{"formula": "amorphous Te–Ti–O (25 at.% Te, 8.3 at.% Ti and 66.7 at.% O)", "xc": "ML-r²SCAN", "remark": "a learned potential made the glass", "static relative permittivity εr": 24}
{"formula": "amorphous In–Zn–Si–Sn–O (14.5 at.% In, 10.2 at.% Zn, 10.2 at.% Si, 4.3 at.% Sn and 60.9 at.% O)", "xc": "ML-r²SCAN", "remark": "a learned potential made the glass", "static relative permittivity εr": 12}
{"formula": "amorphous Hf–Al–O–N (32 at.% Hf, 3.6 at.% Al, 54.8 at.% O and 9.7 at.% N)", "xc": "ML-r²SCAN", "remark": "a learned potential made the glass", "static relative permittivity εr": 20}
{"formula": "amorphous InAsTeSe (atomic ratio In:As:Te:Se = 32:16:7:45)", "xc": "ML-r²SCAN", "remark": "a learned potential made the glass", "static relative permittivity εr": 19}
{"formula": "amorphous Si63Y25B12 oxynitride with 48% N", "xc": "ML-r²SCAN", "remark": "a learned potential made the glass", "static relative permittivity εr": 10}
{"formula": "amorphous La35P34Hf20Nb11 oxide", "xc": "ML-r²SCAN", "remark": "a learned potential made the glass", "static relative permittivity εr": 15}
{"formula": "amorphous Si39Al33B28 oxide", "xc": "ML-r²SCAN", "remark": "a learned potential made the glass", "static relative permittivity εr": 4.7}
{"formula": "amorphous Te–Al–Zn–O (25.1 at.% Te, 8.1 at.% Al, 2.1 at.% Zn and 64.6 at.% O)", "xc": "ML-r²SCAN", "remark": "a learned potential made the glass", "static relative permittivity εr": 16}
{"formula": "amorphous Ti–Y–Hf–O (17.5 at.% Ti, 9.4 at.% Y, 8 at.% Hf and 65.1 at.% O)", "xc": "ML-r²SCAN", "remark": "a learned potential made the glass", "static relative permittivity εr": 24}
{"formula": "amorphous Si94Hf6 oxynitride with 90% N", "xc": "ML-r²SCAN", "remark": "a learned potential made the glass", "static relative permittivity εr": 9}
{"formula": "amorphous W–Al–Ge–O (20.6 at.% W, 3.8 at.% Al, 2.7 at.% Ge and 72.9 at.% O)", "xc": "ML-r²SCAN", "remark": "a learned potential made the glass", "static relative permittivity εr": 9}
{"formula": "amorphous Hf–Si–Zr–O (20.7 at.% Hf, 6.7 at.% Si, 6 at.% Zr and 66.7 at.% O)", "xc": "ML-r²SCAN", "remark": "a learned potential made the glass", "static relative permittivity εr": 16}